Predictions of a model fitted to DFT for possibly hypothetical materials (not calculations):

[ML-r2SCAN meta-GGA] rhombohedral B1 C4 Zr5 (R-3m, #166), (10-110) surface: E_vac − E_F = 3.6 eV
[ML-r2SCAN meta-GGA] monoclinic As2 Ba2 S6 Sr1 (Cc, #9): predicted E_g = 2.5 eV
[ML-r²SCAN, without spin-orbit coupling, over all directions] monoclinic Cu2 In2 S3 Se1 (C2, #5): electron effective mass = 0.10 m_0
[ML-r²SCAN with HSE06 band edges] Ru deposited on H-terminated diamond (001) (remark: this method failed a lab check): n-type SBH = 4.8 eV